In what follows, the ML-estimated energy of formation of ReAg$_3$ is taken as 0.34 eV per atom.